Formula  Space group  Method  Result
tetragonal La2Sn2Ge2Te7  I-42d  ML-DFT (r2SCAN)  electronic permittivity by r2SCAN 19.0
tetragonal CdCN2  I-42d  ML-DFT (r2SCAN)  electronic permittivity by r2SCAN 3.72
Na4MoSe5  P1  ML-DFT (r2SCAN)  electronic permittivity 6.93
rhombohedral RbFe(CO3)2  R3  ML-r2SCAN+U and HSE06  electronic permittivity 2.93
monoclinic MoO2(SeO3)  P21/c  ML-DFT (r2SCAN)  electronic permittivity by r2SCAN 4.35
monoclinic YScGa2Te6  P21/c  ML-hybrid DFT (HSE06)  electronic permittivity 8.7
monoclinic Zn3CdH4O4F4  C2/m  ML-r2SCAN and r2SCAN+rVV10  electronic permittivity 2.75
tetragonal CrSnMoO6  P42nm  ML-r2SCAN+U and HSE06  electronic permittivity 5.59
monoclinic BaCaB2O5  P21/c  ML-hybrid DFT (HSE06)  electronic permittivity 2.81
NiSbO3  R-3  ML-hybrid DFT (HSE06)  electronic permittivity 4.97
triclinic Ag2BaGeTeS3  P1  ML-r2SCANh  electronic permittivity 6.21
orthorhombic BaAu2GeS4  Ima2  ML-DFT (r2SCAN)  electronic permittivity 6.30